- NaLiMg2N2O6 (Cmc21), Mg on Li's site: ML-r2SCAN with HSE06 band edges (remark: further charges may be stable) (+1/0) level relative to the valence band maximum 3.29 eV
- ordered InAs0.5P0.5 (P-4m2, tetragonal), H(i) center: ML-r2SCAN+rVV10 with HSE06 band edges (remark: further charges may be stable) (+1/0) level relative to the valence band maximum 0.87 eV